Task: estimate the ML-r2SCAN result for the (001) surface of SrY2Pd2ThO8 (P4/mmm).
Answer: surface energy per unit area 1.2 J/m^2

Task: estimate the ML-r2SCAN+rVV10 result for hexagonal WSe$_{2}$(0001) with a hexagonal AcBr$_{3}$(10$\bar{1}$0) overlayer (remark: this method failed a lab check).
Answer: work per unit area to separate the interface into two free surfaces 0.1 J/m^2

Task: estimate the ML-r2SCAN+rVV10 with HSE06 band edges result for promethium on the germanium site ($\mathrm{Pm_{Ge}}$) in CdAg$_{2}$GeSe$_{4}$ (I$\bar{4}$2m, No. 121) (remark: further charges may be stable; 4f levels left out).
Answer: charge-state transition level (0/1+) referenced to the VBM 0.1 eV

Task: estimate the ML-r2SCAN+rVV10 result for orthorhombic RuGa$_{2}$(010) with a δ-NbN(100) overlayer (remark: this method failed a lab check).
Answer: work per unit area to separate the interface into two free surfaces 2.1 J/m^2

Q: What does ML-r2SCAN give for Cu$_{2}$SbSe$_{3}$ (Imm2, No. 44)?
A: The bulk modulus K is 60 GPa.

Q: What does ML-r2SCAN give for TaV2 on CdZnTe2(110)?
A: The interfacial energy γ is 0.8 J/m^2.

Task: estimate the ML-PBEsol result for AlOs$_{3}$Si$_{2}$ (P4/mmm, No. 123).
Answer: bulk modulus K 285 GPa

Q: What does an ML model of a dielectric-dependent hybrid+SOC give for the BaTiO$_{3}$/SrHfO$_{3}$ heterojunction, strained to PbHfO$_{3}$ (001) (remark: this method failed a lab check)?
A: The conduction-band offset (SrHfO$_{3}$ minus BaTiO$_{3}$) is 2.5 eV.

Task: estimate the ML-r2SCAN result for a Bi$_{4}$Y$_{4}$CaTe(0 1 0) slab (Pmm2, No. 25).
Answer: H adsorption energy (r2SCAN) 0.1 eV

Q: What does ML-r2SCAN+rVV10 give for Ir(100)/single-layer arsenene?
A: The work of adhesion W$_{adh}$ for rigid separation is 2.5 J/m^2.

Q: What does ML-r2SCAN+rVV10 with HSE06 band edges give for tin on the arsenic site ($\mathrm{Sn_{As}}$) in As$_{2}$Se$_{3}$ (C2/m, No. 12) (at the defect's most favorable μ limit) (remark: further charges may be stable)?
A: The defect formation energy with E$_{F}$ halfway between the VBM and CBM is 0.4 eV.

Q: What does ML-r2SCAN give for the (111) surface of Si3N (P-4m2)?
A: The vacuum work function is 4.6 eV.

Q: What does ML-HSE06 give for a copper-site vacancy ($\mathrm{V_{Cu}}$) in CdCu$_{2}$SiTe$_{3}$Se (Cm, No. 8) (remark: further charges may be stable)?
A: The charge-state transition level (1−/0) referenced to the VBM is 0.0 eV.

Task: estimate the ML-r2SCAN result for a DyYb$_{2}$Te$_{3}$(1 1 0) slab (I4/mmm, No. 139).
Answer: vacuum work function 2.8 eV

Q: What does ML-r2SCAN+rVV10 with HSE06 band edges give for rhombohedral BaSiF$_{6}$(10$\bar{1}$0) on a tetragonal AgYTe$_{2}$(001) substrate?
A: The valence-band offset (BaSiF$_{6}$ minus AgYTe$_{2}$) is -6.2 eV.

Task: estimate the ML-r2SCAN+rVV10 result for the (101) surface of LiGaCl4 (P212121).
Answer: surface energy per unit area 0.2 J/m^2

Q: What does ML-r2SCAN+rVV10 give for PbSrSeS (P2$_{1}$2$_{1}$2$_{1}$, No. 19)?
A: The predicted band gap is 1.9 eV.

Task: estimate the ML-r2SCAN result for KAsO$_{2}$ (Pbcm, No. 57).
Answer: ε$_{∞}$ 2.9

Q: What does ML-r2SCAN+rVV10, quasi-harmonic to first order give for Mg$_{2}$Al$_{6}$ZnSiSn$_{2}$As$_{12}$ (I$\bar{4}$2m, No. 121)?
A: The mean linear thermal expansion coefficient at 300 K from r2SCAN is 5 10⁻⁶/K.

Q: What does ML-r2SCAN with HSE06 band edges give for erbium on the hafnium site ($\mathrm{Er_{Hf}}$) in SnHfO$_{4}$ (Cmmm, No. 65) (at the defect's most favorable μ limit) (remark: further charges may be stable)?
A: The defect formation energy with E$_{F}$ halfway between the VBM and CBM is 1.0 eV.

Task: estimate the ML-r2SCAN+rVV10 result for amorphous Si38H31N31 at 2.117 g/cm³ (remark: a learned potential made the glass).
Answer: ΔE$_{form}$ -0.5 eV/atom

Q: What does ML-r2SCAN give for Ti$_{3}$CuY$_{2}$Ca$_{2}$O$_{12}$ (P4/mmm, No. 123)?
A: The electron effective mass m* is 1.0 m0.

Q: What does ML-r2SCAN give for Pd-doped Ta at 850 K?
A: The grain boundary segregation free energy is -0.5 eV.

Task: estimate the ML-r2SCAN+rVV10 result for a film of Ni(001) on LaGaO$_{3}$(120) (remark: this method failed a lab check).
Answer: reversible work per unit area to separate the interface into two free surfaces 1.7 J/m^2